Surrogate-model predictions

Crystal & System & Method & Migration barrier [eV] \\
\hline
polar orthorhombic HfO2 & C_Hf-V_Hf pair carrying total charge -4 & ML-predicted r2SCAN & 3.02 \\